Surrogate-model predictions

Crystal, Functional, Remark, Result
TiSb2 (101) (I4/mcm) deposited on ZrAl3 (101) (I4/mmm), ML-r2SCAN+rVV10, -, work of separation per unit area 1.97 J/m^2
SiTe2 (0001) (P-3m1) deposited on Si (111) (Fd-3m), ML-r2SCAN+rVV10, this method failed a lab check: work of separation, work of separation per unit area 1.65 J/m^2
P63/mcm Zr5Si3(10-10) on Cc Cu2GeSe3(010), ML-r2SCAN+rVV10, this method failed a lab check: work of separation, work of separation per unit area 2.85 J/m^2
Zr5Si3 (10-11) (P6_3/mcm) deposited on Sc5Ge3 (10-10) (P6_3/mcm), ML-r2SCAN+rVV10, -, work of separation per unit area 2.98 J/m^2
CaAg (111) (Cmcm) deposited on VNi3 (001) (I4/mmm), ML-r2SCAN+rVV10, -, work of separation per unit area 2.63 J/m^2
P-3m1 Ta2C(0001) on P-62m SrAs(10-10), ML-r2SCAN+rVV10, this method failed a lab check: work of separation, work of separation per unit area 2.48 J/m^2
AlP (111)B (F-43m) deposited on CaF2 (111) (Fm-3m), ML-r2SCAN+rVV10, -, work of separation per unit area 0.7 J/m^2
Pt (111) (Fm-3m) deposited on Pr2O2Se (0001) (P-3m1), ML-r2SCAN+rVV10, this method failed a lab check: work of separation, work of separation per unit area 1.49 J/m^2
BaMoO3 (110) (Pm-3m) deposited on TaSe3 (001) (P2_1/m), ML-r2SCAN+rVV10, -, work of separation per unit area 0.81 J/m^2
Fm-3m Rh(111) on R-3m KHoS2(10-14), ML-r2SCAN+rVV10, this method failed a lab check: work of separation, work of separation per unit area 1.68 J/m^2
Ir(111) on AlN(11−20) (wurtzite structure), ML-r2SCAN+rVV10, this method failed its lab check, interface separation energy 2.4 J/m^2
Fe (110) (Im-3m) deposited on Ca2SiO4 (100) (Pnma), ML-r2SCAN+rVV10, this method failed a lab check: work of separation, work of separation per unit area 0.68 J/m^2
V2GaC (10-10) (P6_3/mmc) deposited on RbDyS2 (10-14) (R-3m), ML-r2SCAN+rVV10, this method failed a lab check: work of separation, work of separation per unit area 0.89 J/m^2
FePt (001) (P4/mmm) deposited on MoSi2 (001) (I4/mmm), ML-r2SCAN+rVV10, -, work of separation per unit area 4.74 J/m^2
CoSi2 (111) (Fm-3m) deposited on In (110) (I4/mmm), ML-r2SCAN+rVV10, -, work of separation per unit area 1.86 J/m^2
HgI2 (001) (P4_2/nmc) deposited on CaO (100) (Fm-3m), ML-r2SCAN+rVV10, -, work of separation per unit area 0.28 J/m^2